ML estimates for materials that may not exist (not simulated directly).

When KHoP4O12 (P21/c) is calculated with ML-r2SCAN shifted to the HSE06 gap, the n(589 nm) is 1.62.
We ran ML-r2SCAN shifted to the HSE06 gap on Rb2LaYO4 (P-3m1) and found that its n(589 nm) is 1.89.
When Sr3CaTe4 (Cmmm) is calculated with ML-r2SCAN+rVV10 shifted to the HSE06 gap, the n(589 nm) is 2.53.
When Ba3CrV2O9 (C2/m) is calculated with ML-r2SCAN+U shifted to the HSE06 gap, the n(589 nm) is 2.72.
When Cl6 La1 Mg1 Rb1 (No. 9) is calculated with ML-r2SCAN+rVV10 shifted to the HSE06 gap, the n(589 nm) is 1.64.
When EuGa2As2O7 (R32) is calculated with ML-r2SCAN shifted to the HSE06 gap, the n(589 nm) is 1.85.
When Er1 In1 Mg1 Te3 (No. 63) is calculated with ML-r2SCAN+rVV10 shifted to the HSE06 gap, the n(589 nm) is 3.52.
We ran ML-r2SCAN shifted to the HSE06 gap on O3 Pb2 Zn1 (No. 71) and found that its n(589 nm) is 2.78.
When F6 Li1 Sc1 Tl2 (No. 225) is calculated with ML-r2SCAN shifted to the HSE06 gap, the n(589 nm) is 1.83.
When Ba1 F6 Mg2 (No. 162) is calculated with ML-r2SCAN+U shifted to the HSE06 gap, the n(589 nm) is 1.40.
When Br6 Co1 Li1 Rb2 (No. 2) is calculated with ML-r2SCAN+U+rVV10 shifted to the HSE06 gap, the n(589 nm) is 2.30.
When C14H12ClFe3OS (No. 2) is calculated with ML-r2SCAN+rVV10 shifted to the HSE06 gap, the n(589 nm) is 2.02.